Q: What does ML-r2SCAN+rVV10 with HSE06 band edges give for PbI2 monolayer on a Ti2CCl2 electrode (remark: this method failed a lab check)?
A: The n-type SBH is 0.6 eV.

Task: estimate the ML-r2SCAN+rVV10 with HSE06 band edges result for WSSe monolayer (S side down) on an IrO2 (110) electrode (remark: this method failed a lab check).
Answer: n-type SBH 1.4 eV

Q: What does ML-r2SCAN+rVV10 with HSE06 band edges give for GeS monolayer on a HfSiS electrode (remark: this method failed a lab check)?
A: The n-type SBH is 1.5 eV.

Q: What does ML-r2SCAN+rVV10 with HSE06 band edges give for monolayer ZrNCl on In(001) (remark: this method failed a lab check)?
A: The n-type SBH is 0.2 eV.

Task: estimate the ML-r2SCAN+rVV10 with HSE06 band edges result for GaSe monolayer on a PtTe electrode (remark: this method failed a lab check).
Answer: n-type SBH 1.4 eV

Q: What does ML-r2SCAN+rVV10 with HSE06 band edges give for arsenene monolayer on a Pb (111) electrode (remark: this method failed a lab check)?
A: The n-type SBH is 0.6 eV.

Q: What does ML-r2SCAN+rVV10 with HSE06 band edges give for GeSe monolayer on a Bi (01-12) electrode (remark: this method failed a lab check)?
A: The n-type SBH is 1.0 eV.

Task: estimate the ML-r2SCAN+rVV10 with HSE06 band edges result for SnS monolayer on a CoSi2 (111) electrode (remark: this method failed a lab check).
Answer: n-type SBH 1.3 eV

Q: What does ML-r2SCAN+rVV10 with HSE06 band edges give for GeS monolayer on an Au (110) electrode (remark: this method failed a lab check)?
A: The n-type SBH is 1.0 eV.

Task: estimate the ML-r2SCAN+rVV10 with HSE06 band edges result for antimonene monolayer on a Nb2CS2 electrode (remark: this method failed a lab check).
Answer: n-type SBH 1.6 eV

Task: estimate the ML-r2SCAN+rVV10 with HSE06 band edges result for monolayer arsenene on V(110) (remark: this method failed a lab check).
Answer: n-type SBH 0.9 eV

Task: estimate the ML-r2SCAN+rVV10 with HSE06 band edges result for SnS2 monolayer on a Pt (110) electrode (remark: this method failed a lab check).
Answer: n-type SBH 0.3 eV

Task: estimate the ML-r2SCAN+rVV10 with HSE06 band edges result for h-BN monolayer on an Ag (111) electrode (remark: this method failed a lab check).
Answer: n-type SBH 2.7 eV

Q: What does ML-r2SCAN+rVV10 with HSE06 band edges give for PdSe2 monolayer on a Ni (111) electrode (remark: this method failed a lab check)?
A: The n-type SBH is 1.0 eV.

Q: What does ML-r2SCAN+rVV10 with HSE06 band edges give for TiS3 monolayer on a Cu (100) electrode (remark: this method failed a lab check)?
A: The n-type SBH is 0.2 eV.

Task: estimate the ML-r2SCAN+rVV10 with HSE06 band edges result for ZrS3 monolayer on a Pd (100) electrode (remark: this method failed a lab check).
Answer: n-type SBH 0.5 eV

Task: estimate the ML-r2SCAN+rVV10 with HSE06 band edges result for monolayer PdSe2 on Td-WTe2 (remark: this method failed a lab check).
Answer: n-type SBH 1.1 eV

Q: What does ML-r2SCAN+rVV10 with HSE06 band edges give for α-In2Se3 monolayer (octahedral In down) on a Bi (0001) electrode (remark: this method failed a lab check)?
A: The n-type SBH is -0.4 eV.

Q: What does ML-r2SCAN+rVV10 with HSE06 band edges give for arsenene monolayer on a Pt3Sn (111) electrode (remark: this method failed a lab check)?
A: The n-type SBH is 0.7 eV.

Q: What does ML-r2SCAN+rVV10 with HSE06 band edges give for InSe monolayer on a Mo (100) electrode (remark: this method failed a lab check)?
A: The n-type SBH is 1.1 eV.

Task: estimate the ML-r2SCAN+rVV10 with HSE06 band edges result for MoSSe monolayer (S side down) on an IrTe2 electrode (remark: this method failed a lab check).
Answer: n-type SBH 0.6 eV

Task: estimate the ML-r2SCAN+rVV10 with HSE06 band edges result for PtS2 monolayer on an Al (100) electrode (remark: this method failed a lab check).
Answer: n-type SBH 1.1 eV

Task: estimate the ML-r2SCAN+rVV10 with HSE06 band edges result for ZrSe2 monolayer on a PtTe2 electrode (remark: this method failed a lab check).
Answer: n-type SBH 0.2 eV

Task: estimate the ML-r2SCAN+rVV10 with HSE06 band edges result for WS2 monolayer on a TiN (110) electrode (remark: this method failed a lab check).
Answer: n-type SBH 0.3 eV